Estimated by a model fitted to DFT

* cubic V3Sb(100) grown on hexagonal Re(0001): ML-estimated r²SCAN+rVV10 work of separation (WoS) 4.5 J/m^2
* tetragonal BaTe2(100) grown on orthorhombic Sr3P4(010): ML-estimated r²SCAN+rVV10 work of separation (WoS) 0.7 J/m^2
* R-3m Ti5Al2C3(0001) on F-43m CuI(111)A: ML-estimated r²SCAN+rVV10 (remark: this method failed a lab check: work of separation) work of separation (WoS) 1.6 J/m^2
* cubic Co2MnSi(111) grown on hexagonal BN(0001): ML-estimated r²SCAN+rVV10 (remark: this method failed a lab check: work of separation) work of separation (WoS) 0.7 J/m^2
* hexagonal ZnS(0001)A [4H polytype] grown on hexagonal WSe2(0001): ML-estimated r²SCAN+rVV10 work of separation (WoS) 0.2 J/m^2
* orthorhombic MoP2(010) grown on cubic RuGe(100): ML-estimated r²SCAN+rVV10 (remark: this method failed a lab check: work of separation) work of separation (WoS) 2.6 J/m^2
* monoclinic Nb2O5(111) grown on SiO2(110) [I-42d]: ML-estimated r²SCAN+rVV10 work of separation (WoS) 1.7 J/m^2
* P6/mmm ScB2(0001) on Fm-3m ScB12(111): ML-estimated r²SCAN+rVV10 work of separation (WoS) 7.5 J/m^2
* tetragonal BaWO4(001) grown on tetragonal LaOF(001): ML-estimated r²SCAN+rVV10 work of separation (WoS) 1.5 J/m^2
* I41md NbP(001) on P-6m2 InSe(0001): ML-estimated r²SCAN+rVV10 (remark: this method failed a lab check: work of separation) work of separation (WoS) 1.9 J/m^2
* B2 TbMg(111) grown on perovskite YScO3(110): ML-estimated r²SCAN+rVV10 (remark: this method failed a lab check: work of separation) work of separation (WoS) 2 J/m^2
* I4/mmm Ca4As2O(101) on P4/mmm K2PdCl4(100): ML-estimated r²SCAN+rVV10 work of separation (WoS) 0.7 J/m^2
* α-Ta(111) grown on Td-WTe2(001): ML-estimated r²SCAN+rVV10 work of separation (WoS) 1.7 J/m^2
* rutile RuO2(100) grown on tetragonal Nb5Si3(110): ML-estimated r²SCAN+rVV10 work of separation (WoS) 4.7 J/m^2
* orthorhombic Ti9Se2(100) grown on AlB2-type YSi2(11-20): ML-estimated r²SCAN+rVV10 work of separation (WoS) 2.9 J/m^2
* tetragonal Nb5Te4(100) grown on α-MoGe2(101): ML-estimated r²SCAN+rVV10 work of separation (WoS) 0.9 J/m^2
* P-31c Ti3O(0001) on Pnma BaSi2O5(100): ML-estimated r²SCAN+rVV10 (remark: this method failed a lab check: work of separation) work of separation (WoS) 0.4 J/m^2
* hexagonal Tm(10-10) grown on tetragonal Nb21S8(110): ML-estimated r²SCAN+rVV10 work of separation (WoS) 3.2 J/m^2
* cubic TaN(100) grown on orthorhombic Hf3AlN(001): ML-estimated r²SCAN+rVV10 work of separation (WoS) 3.3 J/m^2
* tetragonal MnIr(112) grown on orthorhombic Cu2GeTe3(121): ML-estimated r²SCAN+rVV10 work of separation (WoS) 2.3 J/m^2
* hexagonal LaCu2(10-10) grown on B2 VTc(110): ML-estimated r²SCAN+rVV10 work of separation (WoS) 3.4 J/m^2
* tetragonal Ba4As2O(001) grown on rhombohedral ZnPtF6(01-12): ML-estimated r²SCAN+rVV10 work of separation (WoS) 1.5 J/m^2
* C2/m Ni3Sn4(100) on R-3m RbHoSe2(10-11): ML-estimated r²SCAN+rVV10 (remark: this method failed a lab check: work of separation) work of separation (WoS) 0.9 J/m^2
* monoclinic As2Te3(100) grown on trigonal AgScSe2(0001): ML-estimated r²SCAN+rVV10 work of separation (WoS) 0.6 J/m^2